Ag2NiPS4 (I-4) by ML-HSE06 -> electronic permittivity 6.79
CuNiH5 (P-1), (001) surface by ML-r2SCAN -> work function 4.67 eV
CsKO4Ru (Cm), Ru and Cs on each other's sites, charge: 0 by ML-r2SCAN+U -> energy to exchange two nearby atoms 4.43 eV
Ga5Mn2Ta (I4/mmm), V_Ga[0] defect, gallium-rich environment by ML-r2SCAN -> defect formation energy 0.74 eV
BrCd2HO3Sn (C2/m) by ML-r2SCAN+rVV10 -> energy of formation -1.23 eV per atom
Sc5Si4 (C2/m), Sc and Si on each other's sites, charge: 0 by ML-r2SCAN -> energy to exchange two nearby atoms 3.66 eV
AlAs/GaAs1−xPx (x = 0.3125), (001) orientation, at the in-plane lattice constant of In0.6875Al0.3125P by ML-HSE06 + spin-orbit coupling (remark: this method failed a lab check) -> hole barrier from the first layer into the second -0.53 eV
Y5Si3/3C-SiC(110) Schottky junction by ML-r2SCAN with HSE06 band edges (remark: this method failed a lab check) -> electron barrier 0.55 eV
La2HfO4F2 (Pnma) by ML-r2SCAN (remark: without LO-TO splitting) -> top optical phonon 708 cm⁻¹
HfTe2/monolayer MoTe2 contact by ML-r2SCAN+rVV10 -> unrelaxed work of separation 0.27 J/m²
Al2Li2N6O7Ti6 (Ibca) by ML-r2SCAN -> shear modulus 122 GPa
AgLuS3Sr (Cmcm) by ML-r2SCAN -> shear modulus 26.6 GPa
In3PtSc3Si2 (P-62m) by ML-r2SCAN -> plasma frequency 3.10 eV
BiO6PZn2 (P-1), V_P[0] defect, phosphorus-rich environment by ML-r2SCAN -> defect formation energy 12.40 eV
Ac6La4O16Zn (C2/c) by ML-r2SCAN -> shear modulus 41.9 GPa
AlN7O2Si5Sr (P1) by ML-r2SCAN (remark: without LO-TO splitting) -> top optical phonon 1130 cm⁻¹